Crystal	Symmetry	System	Method	Remark	Result
ML h-BN supported on In(001)	-	-	ML-r2SCAN+rVV10 with HSE06 band edges	this method failed a lab check	n-type Schottky barrier 2.6 eV
K5Sc2AlF14	P4/mnc	-	ML-r2SCAN meta-GGA	-	electron effective mass 10 mₑ
Mo<sub>4</sub>Sn<sub>2</sub>Sr<sub>7</sub>O<sub>16</sub>	P-1, triclinic	-	ML-r2SCAN+rVV10	-	directionally averaged lattice thermal conductivity κ<sub>l</sub> at 300 K for a monoisotopic composition (Peierls–Boltzmann equation, r2SCAN) 2.6 W/(m K)
amorphous Ge<sub>38</sub>As<sub>17</sub>Te<sub>26</sub>Se<sub>19</sub> (at.%)	-	-	ML-HSE06 hybrid DFT	a learned potential made the glass	estimated band gap excluding tail states 1.5 eV
ZnGa<sub>2</sub>Cl<sub>8</sub>	Pm-3n, cubic	-	ML-HSE06 hybrid DFT	-	estimated VBM–CBM gap 4.9 eV
orthorhombic ScSi(010) on top of orthorhombic MoO<sub>3</sub>(100)	-	-	ML-r2SCAN+rVV10 with HSE06 band edges	this method failed a lab check	n-type Schottky barrier 0.3 eV
Cu<sub>2</sub>VTa	I-4m2, tetragonal	-	ML-r2SCAN, quasi-harmonic to first order	-	mean linear thermal expansion coefficient at 300 K from r2SCAN 9 ppm/°C
Mo<sub>7</sub>Ti	Immm, orthorhombic	(010) facet	ML-r2SCAN meta-GGA	-	surface energy σ 3.0 J/m^2